Rough figures, taken from calculations and perturbed at random

[approximate HSE] monoclinic HfO2 [P21/c], C on O's site next to C on O's site (remark: C_O–C_O(+6) may not be converged; a level of C_O–C_O may be missing): binding energy Eb for (C_O-C_O) (q = +6) from C_O (q = +3) + C_O (q = +3) (positive if bound) = 2.86 eV
[approximate HSE] diamond cubic Si [#227], substitutional tin paired with the nickel interstitial (Sn_Si–Niᵢ): binding energy Eb for (Sn_Si-Niᵢ) (q = +1) from Sn_Si (q = 0) + Niᵢ (q = 0) + h⁺ (positive if bound) = -0.15 eV